Estimated by a model fitted to DFT

ML-HSE06 gives a complex of Sc occupying one Hf site and the H interstitial at nearest-neighbour separation in hafnon, HfSiO4 (remark: shallow levels aren't counted) a ε(0/-2) above the valence band maximum of 5.27 eV. ML-estimated HSE06 gives interstitial Cu paired with an interstitial H atom at nearest-neighbour distance in corundum (Al2O3) (remark: shallow levels aren't counted) a +2/0 ionization level above the VBM of 4.87 eV.